Machine-learning estimates, not calculations

Crystal  Symmetry  System  Theory  Result
diamond  -  nearest-neighbour configuration of a single Al atom replacing C and a single N interstitial  surrogate HSE06  pair binding energy for a Fermi level at mid-gap 1.23 eV
bulk 2H-MoS2  -  carbon atom occupying a molybdenum site next to magnesium in place of one molybdenum atom  surrogate HSE06  charge-conserving binding energy for C_Mo(0) + Mg_Mo(0) → C_Mo–Mg_Mo(0) 1.31 eV
α-quartz SiO2  -  C on Si's site next to Zn on Si's site  estimated HSE06  binding energy of the -2 complex 0.67 eV
diamond cubic Si  -  complex of a B atom occupying a Si site and I at a Si site  estimated HSE06  complex binding energy for total charge 0 0.75 eV
HfSiO4  I41/amd  C on Si's site next to Y on Hf's site  ML-HSE06  binding energy with pair and constituents neutral 1.4 eV
HfO2  Pca21  complex of Be at a Hf site and N at an O site  surrogate HSE06  binding energy of the -3 complex -0.46 eV
4H-SiC  -  single S atom replacing Si adjacent to interstitial Co  ML-HSE06  binding energy associated with S_Si(+2) + Co_i(+1) → S_Si–Co_i(+3) -1.07 eV
zinc-blende GaAs  F-43m  vacancy of Ga next to interstitial Co  estimated HSE06  binding energy (positive if they attract) (between neutral defects) 2.04 eV
theta-Al2O3  -  sulfur on the oxygen site paired with a missing oxygen atom  ML-HSE06  stabilization energy of the pair in S_O(+2) + v_O(+2) → S_O–v_O(+4) -1.35 eV
monoclinic ZrO2  -  Ge on Zr's site next to interstitial Cl  estimated HSE06  binding energy in the neutral charge state 0.75 eV
wurtzite BeO  -  N-on-O substitution in the first coordination shell of one Li atom in place of a host Be atom  ML-predicted HSE06  binding energy in the neutral charge state 1.74 eV
CaF2  Fm-3m  Mg on Ca's site next to interstitial H  ML-HSE06  complex binding energy with E_F at mid-gap 0.43 eV
zinc-blende GaP  -  complex of substitutional F on the P sublattice and an In_Ga substitution  estimated HSE06  binding energy at E_F = mid-gap 0.65 eV
tetragonal SrTiO3  -  Mg_Sr substitutional defect next to an extra C atom between lattice sites  ML-HSE06  charge-conserving binding energy for Mg_Sr(0) + C_i(+4) → Mg_Sr–C_i(+4) 1.07 eV
rutile GeO2  -  nearest-neighbour pair of substitutional Ta on the Ge site and one Ga atom in place of a host Ge atom  ML-estimated HSE06  binding energy (attraction positive) for Ga_Ge(-1) + Ta_Ge(+1) → Ga_Ge–Ta_Ge(0) 0.5 eV
wurtzite GaN  -  one Be atom in place of a host Ga atom with an extra N atom between lattice sites as its nearest neighbour  ML-estimated HSE06  binding energy (positive if they attract) (Be_Ga(0) + N_i(+2) → Be_Ga–N_i(+2)) 2.75 eV